{"formula": "MgZn2Be2Te5", "sg": "C2", "case": "(010) surface, from the bulk band edges", "xc": "ML-r2SCAN+rVV10", "ionization potential [eV]": 5.46}
{"formula": "CaSi₂ on a SiGe(110) substrate", "xc": "ML-r2SCAN meta-GGA", "interface energy E_int [J m-2]": 0.49}
{"formula": "tetragonal tungsten bronze Ba₃TiTa₄O₁₅", "sg": "P4/mbm", "xc": "ML-r2SCAN+U and HSE06", "high-frequency relative permittivity": 4.67}
{"formula": "amorphous Zn42In39Ga19 oxide", "xc": "ML-r2SCAN meta-GGA", "remark": "a learned potential made the glass", "static relative permittivity εr": 14.1}
{"formula": "amorphous As19Ge6Te72S3", "xc": "ML-r2SCAN+rVV10", "remark": "a learned potential made the glass", "formation energy relative to the pure elements [eV/atom]": 0.10}
{"formula": "TiCrIr₃Pt", "sg": "P4/mmm", "xc": "ML-r2SCAN meta-GGA", "G [GPa]": 159}
{"formula": "amorphous Si57Al32Y11 oxide", "xc": "ML-r2SCAN with HSE06's shift", "remark": "a learned potential made the glass; this method failed a lab check", "predicted E_Tauc [eV]": 6.55}
{"formula": "(001)-oriented C₁₆H₁₆N₂O₃ surface", "sg": "P-1", "case": "from the bulk band edges", "xc": "ML-r2SCAN+rVV10", "ionization potential [eV]": 5.20}